Within ML-r²SCAN, Ba5Nd3F19 (R3m) is found to have an effective mass of holes of 14 mₑ.
Within ML-r²SCAN, PtSn2 in contact with Si(001), with Ag segregation is found to have an interface energy of 0.7 J/m^2.
Within ML-r²SCAN+rVV10, a Zr3Al3C5(0001)/ScF3(110) junction (remark: this method failed a lab check) is found to have a work of interfacial separation of 1.4 J/m^2.
Within ML-r²SCAN, Ho2MnZn4CuRh8 (P31m) is found to have a plasma energy of 3.2 eV.